Estimated by a model fitted to DFT

Within ML-estimated r²SCAN+rVV10, a Hf3Si2(110)/V3Sb(110) junction is found to have a work of separation W_sep of 5.13 J m-2.
a CuAu3(110)/Cr3C(010) junction was studied in ML-estimated r²SCAN+rVV10, where its work of separation W_sep equals 4.26 J m-2.
Within ML-estimated r²SCAN+rVV10, Fm-3m ZrC(100) on Cmcm BaPd(010) is found to have a work of separation W_sep of 0.96 J m-2.
Within ML-estimated r²SCAN+rVV10, a vanadium nitride (100)/hafnium diboride (11-20) junction is found to have a work of separation W_sep of 3.07 J m-2.
Within ML-estimated r²SCAN+rVV10, Pm-3m ErMg(111) on F-43m InSb(111)A (remark: this method failed a lab check: work of separation) is found to have a work of separation W_sep of 2.26 J m-2.
lanthanum(001) in contact with ditantalum boride (101) (CuAl2 type) was studied in ML-estimated r²SCAN+rVV10 (remark: this method has passed no lab check, and failed one on pairs that react), where its work of separation W_sep equals 3.13 J m-2.
a wurtzite copper(I) iodide (10-10)/lead fluoride (111) junction was studied in ML-estimated r²SCAN+rVV10, where its work of separation W_sep equals 0.38 J m-2.
Within ML-estimated r²SCAN+rVV10, a dimolybdenum nitride (100)/PtSn(10-11) junction is found to have a work of separation W_sep of 2.89 J m-2.